Learned estimates of DFT results for possibly hypothetical materials (not calculations).

| formula | space group | theory | density of states at the Fermi level [per eV per atom] |
|---|---|---|---|
| Au9 Ti2 Zr1 | P4/mmm, no. 123 | ML-r2SCAN meta-GGA | 0.564 |